Neural-network predictions for real and hypothetical materials (not simulated directly):

When amorphous Ta2Zr2O9 on GaN is calculated with ML-r2SCAN with hybrid band edges (remark: a learned potential made the glass; this method failed a lab check), the E$_c$(Ta$_2$Zr$_2$O$_9$) - E$_c$(GaN) is 1.32 eV.

When Ga$_2$AsSb covered by Sc$_{0.8}$Al$_{0.2}$O$_{1.5}$ is calculated with ML-r2SCAN with hybrid band edges (remark: a learned potential made the glass; this method failed a lab check), the E$_c$(Sc$_{0.8}$Al$_{0.2}$O$_{1.5}$) - E$_c$(Ga$_2$AsSb) is 2.59 eV.

When amorphous Y0.6La0.4O1.5 on Si is calculated with ML-r2SCAN with hybrid band edges (remark: a learned potential made the glass; this method failed a lab check), the E$_c$(Y$_{0.6}$La$_{0.4}$O$_{1.5}$) - E$_c$(Si) is 1.72 eV.

We ran ML-r2SCAN with hybrid band edges on gallium nitride covered by Ti$_{0.6}$Fe$_{0.4}$O$_{1.8}$ (remark: a learned potential made the glass; this method failed a lab check) and found that its E$_c$(Ti$_{0.6}$Fe$_{0.4}$O$_{1.8}$) - E$_c$(GaN) is 0.77 eV.

When gallium nitride covered by Hf$_{0.8}$Sr$_{0.2}$O$_{1.1}$N$_{0.47}$ is calculated with ML-r2SCAN with hybrid band edges (remark: a learned potential made the glass; this method failed a lab check), the E$_c$(Hf$_{0.8}$Sr$_{0.2}$O$_{1.1}$N$_{0.47}$) - E$_c$(GaN) is 1.44 eV.

We ran ML-r2SCAN with hybrid band edges on 1L-WSe$_2$ covered by Ti$_{0.6}$Hf$_{0.4}$O$_{1.45}$N$_{0.36}$ (remark: a learned potential made the glass; this method failed a lab check) and found that its E$_c$(Ti$_{0.6}$Hf$_{0.4}$O$_{1.45}$N$_{0.36}$) - E$_c$(WSe$_2$) is 0.07 eV.

When gallium nitride covered by La$_{0.7}$Nb$_{0.3}$O$_{1.8}$ is calculated with ML-r2SCAN with hybrid band edges (remark: a learned potential made the glass; this method failed a lab check), the E$_c$(La$_{0.7}$Nb$_{0.3}$O$_{1.8}$) - E$_c$(GaN) is 1.59 eV.

When amorphous Hf0.6Pr0.4O1.31N0.33 on GaN is calculated with ML-r2SCAN with hybrid band edges (remark: a learned potential made the glass; this method failed a lab check; 4f levels left out), the E$_c$(Hf$_{0.6}$Pr$_{0.4}$O$_{1.31}$N$_{0.33}$) - E$_c$(GaN) is 1.39 eV.

We ran ML-r2SCAN with hybrid band edges on amorphous Al0.9Ho0.1O1.5 on monolayer WS2 (remark: a learned potential made the glass; this method failed a lab check; 4f levels left out) and found that its E$_c$(Al$_{0.9}$Ho$_{0.1}$O$_{1.5}$) - E$_c$(WS$_2$) is 1.96 eV.

We ran ML-r2SCAN with hybrid band edges on 1L-MoTe$_2$ covered by Pr$_{0.6}$Be$_{0.4}$O$_{1.3}$ (remark: a learned potential made the glass; this method failed a lab check; 4f levels left out) and found that its E$_c$(Pr$_{0.6}$Be$_{0.4}$O$_{1.3}$) - E$_c$(MoTe$_2$) is 3.15 eV.

We ran ML-r2SCAN with hybrid band edges on amorphous La0.7Y0.3O1.29N0.14 on GaN (remark: a learned potential made the glass; this method failed a lab check) and found that its E$_c$(La$_{0.7}$Y$_{0.3}$O$_{1.29}$N$_{0.14}$) - E$_c$(GaN) is 1.20 eV.

When germanium covered by Ge$_{0.5}$Y$_{0.5}$O$_{1.5}$N$_{0.17}$ is calculated with ML-r2SCAN with hybrid band edges (remark: a learned potential made the glass; this method failed a lab check), the E$_c$(Ge$_{0.5}$Y$_{0.5}$O$_{1.5}$N$_{0.17}$) - E$_c$(Ge) is 1.86 eV.

When gallium nitride covered by Dy$_{0.8}$Hf$_{0.2}$O$_{1.6}$ is calculated with ML-r2SCAN with hybrid band edges (remark: a learned potential made the glass; this method failed a lab check; 4f levels left out), the E$_c$(Dy$_{0.8}$Hf$_{0.2}$O$_{1.6}$) - E$_c$(GaN) is 1.44 eV.

When gallium nitride covered by Be$_{0.5}$Lu$_{0.5}$O$_{0.76}$N$_{0.33}$ is calculated with ML-r2SCAN with hybrid band edges (remark: a learned potential made the glass; this method failed a lab check), the E$_c$(Be$_{0.5}$Lu$_{0.5}$O$_{0.76}$N$_{0.33}$) - E$_c$(GaN) is 1.40 eV.

We ran ML-r2SCAN with hybrid band edges on 4H-SiC covered by N$_{0.9}$Al$_{0.1}$O$_{1.5}$ (remark: a learned potential made the glass; this method failed a lab check) and found that its E$_c$(N$_{0.9}$Al$_{0.1}$O$_{1.5}$) - E$_c$(4H-SiC) is 1.81 eV.

We ran ML-r2SCAN with hybrid band edges on 4H-SiC covered by Ti$_{0.7}$B$_{0.3}$O$_{1.59}$N$_{0.18}$ (remark: a learned potential made the glass; this method failed a lab check) and found that its E$_c$(Ti$_{0.7}$B$_{0.3}$O$_{1.59}$N$_{0.18}$) - E$_c$(4H-SiC) is -0.24 eV.